Surrogate-model predictions

With ML-r2SCAN+rVV10, we obtain for Y3Ge5(010) deposited on BaAg5(11-21) an interface separation energy of 1.54 J m-2.
With ML-r2SCAN+rVV10, we obtain for Ti2GaC(0001) deposited on MgCl2(0001) (remark: this method failed a lab check: work of separation) an interface separation energy of 0.44 J m-2.
With ML-r2SCAN+rVV10, we obtain for Zn2SnO4(101) [spinel (111)] deposited on CaH2(001) an interface separation energy of 1.93 J m-2.
With ML-r2SCAN+rVV10, we obtain for Y(0001) on ScN(001) (rock salt structure) (remark: this method failed its lab check) a work of interfacial separation per unit area of 1.72 J m-2.